Estimates from a network trained on simulations for materials that may not exist (not first-principles results).

When amorphous B47Si31Zr22 oxide is calculated with ML-r2SCAN meta-GGA (remark: a learned potential made the glass), the static relative permittivity is 6.28.
We ran ML-r2SCAN meta-GGA on orthorhombic Ta₃Co₂Ru₆Zn in Cmmm, No. 65 and found that its bulk elastic modulus is 256 GPa.
When the (311) surface of MnPo in Fm-3m (from the bulk band edges) is calculated with ML-HSE06 hybrid DFT, the ionization potential is 4.64 eV.
When Sc₃Si₅ on ZnO(0001̄) is calculated with ML-r²SCAN with HSE06 band edges (remark: this method failed a lab check), the electron barrier height is -0.17 eV.
We ran ML-HSE06 hybrid DFT on KBa2YSnP8O26 in P-421m and found that its estimated bandgap is 6.31 eV.
When amorphous As18Cr14Te68 is calculated with ML-r²SCAN+rVV10 (remark: a learned potential made the glass), the mass density is 5.47 g cm⁻³.
When orthorhombic Mg₂FeBaRh₂O₈ in Pmma, No. 51 is calculated with ML-HSE06 hybrid DFT, the formation enthalpy is -1.89 eV per atom.
When tetragonal Ca₄ScMg₃ in P4/mmm, No. 123 is calculated with ML-r2SCAN meta-GGA, the bulk elastic modulus is 27.2 GPa.
When a neutral Au vacancy in SrRhAu3 in Pnma (Au-rich) is calculated with ML-r2SCAN meta-GGA, the E_form is 0.83 eV.
When hexagonal LuGe₇OsPd₈Rh₇ in P6̄2m, No. 189 is calculated with ML-r2SCAN meta-GGA, the estimated bandgap is 0.00 eV.
When Tl2Br3ClF2 in P-31m is calculated with ML-r²SCAN+rVV10, the bulk elastic modulus is 19.0 GPa.
We ran ML-HSE06 with spin–orbit coupling on In0.0625Ga0.9375Sb/GaAs0.1875Sb0.8125 on GaAs(110) (remark: this method failed a lab check) and found that its valence-band edge of In₀.₀₆₂₅Ga₀.₉₃₇₅Sb above that of GaAs₀.₁₈₇₅Sb₀.₈₁₂₅ is 0.21 eV.
We ran ML-r²SCAN+U+rVV10 on monoclinic sulphur trioxide in P2₁/c, No. 14 and found that its estimated bandgap is 6.04 eV.
We ran ML-r²SCAN+rVV10 on triclinic As₁₈H₁₀F₈ in P1̄, No. 2 and found that its electron effective mass m* is 1.03 mₑ.
When amorphous Si65Al35 oxynitride with 56% N is calculated with ML-r²SCAN+rVV10 (remark: a learned potential made the glass), the energy of formation from the elements is -1.92 eV per atom.
When orthorhombic Cs₂In₉Si₃Hg₄ in Pmmn, No. 59 is calculated with ML-r2SCAN meta-GGA, the bulk elastic modulus is 30.2 GPa.
We ran ML-r2SCAN meta-GGA on one europium and one vanadium atom with their lattice sites swapped in orthorhombic europium orthovanadate in Cmc2₁, No. 36 (charge: 0) and found that its total energy change on exchanging the positions of two nearby atoms is 2.88 eV.
When the (111) surface of Ca2La3SnSb2N in Cmcm is calculated with ML-r2SCAN meta-GGA, the surface energy per unit area is 0.79 J m⁻².
When a (0001) slab of trigonal Be₄Ta₅Os₂Al in P3₁21, No. 152 is calculated with ML-r2SCAN meta-GGA, the surface energy per unit area is 2.74 J m⁻².
When Lu5Si3 on ZnO(0001) is calculated with ML-r²SCAN with HSE06 band edges (remark: this method failed a lab check), the electron barrier height is -0.36 eV.
We ran ML-r2SCAN meta-GGA on a (112) slab of orthorhombic TiGaOs in Cmcm, No. 63 and found that its surface energy per unit area is 2.04 J m⁻².
When the neutral Ge vacancy (VGe) in orthorhombic Ra₂Ge₅N₈ in Pmn2₁, No. 31 (Ge-rich limit) is calculated with ML-r2SCAN meta-GGA, the E_form is 5.47 eV.
We ran ML-r2SCAN meta-GGA on a (011̄1) slab of trigonal Nb₃WMn₈ in P3m1, No. 156 and found that its surface energy per unit area is 2.45 J m⁻².
When the PtCoO₂(112̄0) (R3̄m)/BN(101̄0) (P6₃mc) interface, coincidence cell 3 is calculated with ML-r²SCAN+rVV10 with HSE06 band edges (remark: this method failed a lab check), the electron barrier height is 4.40 eV.